- In₀.₆₈₇₅Al₀.₁₈₇₅Ga₀.₁₂₅As/In₀.₅Al₀.₃₇₅Ga₀.₁₂₅P interface grown on GaAs(110): ML-HSE06 + SOC (remark: this method failed a lab check) electron barrier from the first layer into the second 0.47 eV
- Hg0.5625Mg0.4375S0.5625Te0.4375/Zn0.5625Cd0.4375Se on Si(001): ML-HSE06 + SOC (remark: this method failed a lab check) electron barrier from the first layer into the second 0.40 eV
- Al₀.₀₆₂₅Ga₀.₉₃₇₅As₀.₁₈₇₅Sb₀.₈₁₂₅/MgS₀.₄₃₇₅Te₀.₅₆₂₅ interface grown on ZnTe(001): ML-HSE06 + SOC (remark: this method failed a lab check) electron barrier from the first layer into the second 0.72 eV
- In₀.₁₂₅Al₀.₇₅Ga₀.₁₂₅N/In₀.₁₈₇₅Al₀.₃₁₂₅Ga₀.₅N interface grown on GaN(0001): ML-HSE06 + SOC (remark: this method failed a lab check) electron barrier from the first layer into the second -0.65 eV
- In₀.₁₂₅Ga₀.₈₇₅As₀.₁₂₅Sb₀.₈₇₅/In₀.₄₃₇₅Al₀.₁₂₅Ga₀.₄₃₇₅As₀.₇₅Sb₀.₂₅ interface grown on AlP(001): ML-HSE06 + SOC (remark: this method failed a lab check) electron barrier from the first layer into the second -0.11 eV
- GaAs₀.₁₈₇₅Sb₀.₈₁₂₅/Hg₀.₃₇₅Zn₀.₁₂₅Cd₀.₅S₀.₅Se₀.₅ interface grown on GaAs(001): ML-HSE06 + SOC (remark: this method failed a lab check) electron barrier from the first layer into the second -0.98 eV
- In₀.₃₁₂₅Ga₀.₆₈₇₅P/GaAs₀.₁₂₅P₀.₈₇₅ interface grown on Al₀.₁₂₅Ga₀.₈₇₅P(001): ML-HSE06 + SOC (remark: this method failed a lab check) electron barrier from the first layer into the second 0.09 eV
- Si₀.₈₇₅Sn₀.₁₂₅/Si₀.₄₆₈₇₅Sn₀.₅₃₁₂₅ interface grown on Ge(001): ML-HSE06 + SOC (remark: this method failed a lab check) electron barrier from the first layer into the second 0.35 eV
- Si₀.₃₄₃₇₅Ge₀.₆₅₆₂₅/Si₀.₄₀₆₂₅Ge₀.₅₆₂₅Sn₀.₀₃₁₂₅ interface grown on Si₀.₇₅Ge₀.₂₅(001): ML-HSE06 + SOC (remark: this method failed a lab check) electron barrier from the first layer into the second -0.05 eV
- GaP0.3125Sb0.6875/CdSe on InP(001): ML-HSE06 + SOC (remark: this method failed a lab check) electron barrier from the first layer into the second -0.74 eV
- Hg₀.₅Cd₀.₅S/indium antimonide interface grown on InP(001): ML-HSE06 + SOC (remark: this method failed a lab check) electron barrier from the first layer into the second 0.71 eV
- In₀.₁₈₇₅Al₀.₂₅Ga₀.₅₆₂₅N/gallium nitride interface grown on Al₀.₁₂₅Ga₀.₈₇₅N(0001): ML-HSE06 + SOC (remark: this method failed a lab check) electron barrier from the first layer into the second 0.24 eV
- Zn₀.₄₃₇₅Mg₀.₅₆₂₅Se₀.₃₁₂₅Te₀.₆₈₇₅/Al₀.₆₂₅Ga₀.₃₇₅Sb interface grown on GaSb(001): ML-HSE06 + SOC (remark: this method failed a lab check) electron barrier from the first layer into the second 0.11 eV
- In₀.₂₅Al₀.₇₅As/Zn₀.₈₇₅Cd₀.₁₂₅S₀.₆₂₅Te₀.₃₇₅ interface grown on GaAs(001): ML-HSE06 + SOC (remark: this method failed a lab check) electron barrier from the first layer into the second -0.13 eV
- In₀.₈₇₅Al₀.₁₂₅As₀.₁₈₇₅P₀.₈₁₂₅/Cd₀.₁₈₇₅Mg₀.₈₁₂₅Se interface grown on InP(110): ML-HSE06 + SOC (remark: this method failed a lab check) electron barrier from the first layer into the second 0.43 eV
- germanium/In₀.₃₇₅Al₀.₆₂₅As₀.₁₂₅P₀.₈₇₅ interface grown on GaAs(001): ML-HSE06 + SOC (remark: this method failed a lab check) electron barrier from the first layer into the second 0.03 eV